Estimates for ideal, clean interfaces

Compound  Theory  Remark  Separation work [J m-2]
Nd(0001) on top of AlN(11-20)  surrogate r²SCAN+rVV10  this method failed a lab check: work of separation  1.92
Fe3Al(110) on top of MgAl2O4(110)  surrogate r²SCAN+rVV10  this method failed a lab check: work of separation  1.76